# Properties predicted by machine learning (not first-principles results)

ML-r²SCAN+rVV10 with HSE06 band edges gives Cuᵢ in AuAlTe₂ (Ibam, no. 72) (remark: further charges may be stable) a trap level Et − Ev (+/0) of 1.36 eV.